Rough figures, taken from calculations and perturbed at random

approximate HSE06 run on beta-Ga2O3 (space group C2/m), first-neighbour pair formed by one F atom in place of a host O atom and Al occupying one Ga site finished: complex binding energy for total charge +1 = 0.26 eV
approximate HSE06 run on sapphire (Al2O3), nearest-neighbour configuration of a vacancy on the Al sublattice and the H_i defect (remark: the host may rearrange around v_Al–H_i(-4); v_Al–H_i(-4) may not be converged; v_Al can rearrange into a lower defect) finished: complex binding energy, v_Al(-3) + H_i(-1) → v_Al–H_i(-4) = -0.78 eV
approximate HSE06 run on MgO (space group Fm-3m), complex of fluorine at an oxygen site and fluorine on the oxygen site finished: binding energy (positive if they attract) (between neutral defects) = 1.09 eV
approximate HSE06 run on wurtzite GaN, V_N vacancy paired with interstitial H (remark: the atom fills the vacancy) finished: pair binding energy for a Fermi level at the valence band's top = 0 eV
approximate HSE06 run on wurtzite AlN, Zr on Al's site next to a vacancy of Al (remark: v_Al can rearrange into a lower defect) finished: defect-pair binding energy for Zr_Al(+1) + v_Al(-3) → Zr_Al–v_Al(-2) = 2.85 eV
approximate HSE06 run on hexagonal La2O3 (space group P-3m1), zirconium atom occupying a lanthanum site paired with an oxygen interstitial finished: energy lowering upon pairing, Zr_La(+1) + O_i(0) → Zr_La–O_i(+1) = 0.38 eV
approximate HSE06 run on HfSiO4 (space group I41/amd), N substituting for O next to Ti substituting for Hf finished: association energy for N_O(-1) + Ti_Hf(0) → N_O–Ti_Hf(-1) = 0.17 eV
approximate HSE06 run on diamond cubic Si, Sb_Si-Zn_Si complex finished: binding energy (positive if they attract) (Fermi level at the valence band's top) = 0.72 eV
approximate HSE06 run on β-Si3N4, empty Si lattice site directly beside the O interstitial (remark: v_Si–O_i can rearrange into a lower defect; v_Si can rearrange into a lower defect) finished: binding energy associated with v_Si(0) + O_i(+1) + 2 h⁺ → v_Si–O_i(+3) = 4.15 eV
approximate HSE06 run on 3C-SiC, complex of the H interstitial and B substituting for Si at nearest-neighbour separation finished: association energy for B_Si(-1) + H_i(+1) → B_Si–H_i(0) = 2.16 eV
approximate HSE06 run on quartz (SiO2) (space group P3221), nearest-neighbour pair of S on the O sublattice and a single N atom replacing O (remark: the host may rearrange around N_O–S_O(+3); N_O–S_O(+3) may not be converged; S_O(+2) may not be converged; the host may rearrange around S_O(+2)) finished: equilibrium binding energy at the valence band's top = 1.85 eV
approximate HSE06 run on crystalline InGaZnO4, with Ga and Zn ordered in rows, substitutional W on the In site adjacent to a single Zn vacancy (remark: W_In(+3) may not be converged) finished: energy gain upon W_In(+3) + v_Zn(-1) → W_In–v_Zn(+2) = 1.46 eV
approximate HSE06 run on monoclinic ZrO2 (space group P21/c), substitutional Ca on the Zr sublattice paired with a Sr_Zr substitution finished: binding energy for Ca_Zr(-2) + Sr_Zr(-2) → Ca_Zr–Sr_Zr(-4) = -0.53 eV
approximate HSE06 run on tungstenite (WS2) (space group P63/mmc), complex of Nb occupying one W site and a single O atom replacing S at nearest-neighbour separation finished: binding energy of the neutral pair = 0.35 eV
approximate HSE06 run on polar orthorhombic HfO2, single Al atom replacing Hf adjacent to a single Sr atom replacing Hf (remark: the host may rearrange around Al_Hf–Sr_Hf(0)) finished: energy released by the reaction Al_Hf(0) + Sr_Hf(0) → Al_Hf–Sr_Hf(0) = 1.13 eV
approximate HSE06 run on zinc-blende GaP (space group F-43m), cadmium atom occupying a gallium site paired with oxygen replacing a phosphorus atom finished: neutral binding energy = 3.01 eV
approximate HSE06 run on SiGe, ordered as zinc blende (the real alloy is random), first-neighbour pair formed by B on the Si sublattice and As substituting for Si (remark: As_Si–B_Si(0) can rearrange into a lower defect; B_Si(-1) can rearrange into a lower defect) finished: binding energy at E_F = mid-gap = 0.27 eV
approximate HSE06 run on rhombohedral LaAlO3, vacancy of O next to a vacancy of O finished: fixed-charge binding energy for v_O(0) + v_O(+1) → v_O–v_O(+1) = 0.15 eV
approximate HSE06 run on 2H-MoS2 (space group P63/mmc), Cl_S-N_S complex finished: charge-conserving binding energy for Cl_S(0) + N_S(-1) → Cl_S–N_S(-1) = 0.5 eV
approximate HSE06 run on rutile TiO2, H_i interstitial beside substitutional Al on the Ti sublattice (remark: sensitive to the host's soft mode) finished: neutral complex dissociation energy = 2.69 eV